Approximate values: calculated results with some random noise added.

The band offset VBM(bottom layer) − VBM(top layer) for SnSe2 on Bi2Te2S (remark: this method failed a lab check: barrier for holes), according to approximate r²SCAN+rVV10 with HSE06 band edges, is about 1.2 eV.
With exchange and correlation described by approximate HSE06, the binding energy Eb for neutral pair from neutral constituents (positive if bound) for the (Ti_In–V_In) defect complex in bixbyite In2O3 (#206) is 0.67 eV.
When Cr_i migration in trigonal GeO2 (#152, α-quartz, charge state +3, unpaired electrons: 3) is treated with approximate HSE06, the migration barrier along [0 0 1] is 0.45 eV.
With approximate r²SCAN, the upper bound to the energy barrier for migration in three dimensions for Au_i migration in trigonal La2O3 (#164, hexagonal, charge state -1) (remark: In r2SCAN a form with the displaced host atom further from the guest, or the host further rearranged, lies up to 0.2 eV below the lowest compact form) is 1.73 eV.
The work of adhesion W_adh for rigid separation for the zinc(0001)–1L WSSe (Se side down) interface, according to approximate r²SCAN+rVV10, is about 0.67 J m⁻².
With exchange and correlation described by approximate HSE06, the E(dopant in InAs) − E(dopant in GaSb) for the copper interstitial at the interface between InAs and the GaSb(001) substrate (1.33×10¹⁴ atoms/cm²) is about -0.1 eV.
Entry for the (Ca_La–F_O) defect complex in rhombohedral perovskite AlLaO3: approximate r²SCAN relative energy of the most stable configuration found at 4.64 Å separation (q = 0, closest pair set to zero) = about 0.1 eV.
In approximate r²SCAN+rVV10 with HSE06 band edges, the band offset VBM(bottom layer) − VBM(top layer) associated with a bilayer with PtSeS on top of gallium selenide (remark: this method failed a lab check: barrier for holes) is 0.2 eV.
Note on the SiGe (25% Ge)–SiSn (9.375% Sn) heterointerface, (110) orientation, at the in-plane lattice constant of Si0.75Ge0.25: band offset VBM(first layer) − VBM(second layer) with approximate HSE06 with spin–orbit coupling is about -0.24 eV.
Approximate HSE06 predicts the binding energy Eb for neutral pair from neutral constituents (positive if bound) for Si on B's site next to a vacancy of N in h-BN (P63/mmc) (remark: Si_B–v_N(0) has rearranged away from the named sites) to be about 4.2 eV.
If approximate HSE06 is used for the (In_Si–H_i) defect complex in Si, the resulting binding energy Eb for neutral pair from neutral constituents (positive if bound) is about 1.74 eV.
Method: approximate r²SCAN; property: three-dimensional migration energy; structure: B_i migration in cubic TiC (#225, rock-salt); value: 1.1 eV.
The entry for the (C_Ge–F_i) defect complex in Ge records the approximate HSE06 binding energy Eb for neutral pair from neutral constituents (positive if bound) as 0.38 eV.
Estimated band offset CBM(second layer) − CBM(first layer) for the SiGe (81.25% Ge)–germanium heterointerface, (110) orientation, at the in-plane lattice constant of Ge (approximate HSE06 with spin–orbit coupling): -0.14 eV.
Based on approximate HSE06, the energy difference, interstitial in the Ge interior minus principal interface site for O as an interstitial at the interface of Ge on Si(110) (1.59×10¹⁴ per cm²) is estimated at 1.63 eV.
The approximate r²SCAN+rVV10 with HSE06 band edges functional places the band offset CBM(top layer) − CBM(bottom layer) for a bilayer with MoSi2N4 on top of WSTe at about -0.3 eV.
